Rough figures, taken from calculations and perturbed at random

- monoclinic HfO2, complex of a N_O substitution and S at an O site: approximate HSE06 (remark: N_O–S_O(+7) has rearranged away from the named sites; N_O–S_O(+7) may not be converged; N_O–S_O(+5) may not be converged; a level of N_O–S_O may be missing) thermodynamic +7/+5 level above the valence band 0.76 eV
- alpha-quartz SiO2, S_O-Na_i pair: approximate HSE06 (remark: S_O–Na_i(+3) may not be converged; the host may rearrange around S_O–Na_i(+3)) energy of the +3/0 transition above the valence band top 2.52 eV
- wurtzite AlN, substitutional Si on the Al site and one Zr atom in place of a host Al atom side by side: approximate HSE06 ε(+1/0) referenced to the valence band edge 4.57 eV
- wurtzite GaN, C substituting for N as a nearest neighbour of C occupying one N site: approximate HSE06 (remark: C_N–C_N(+4) may not be converged; the host may rearrange around C_N–C_N(+4)) energy of the +4/+2 transition above the valence band top 0.19 eV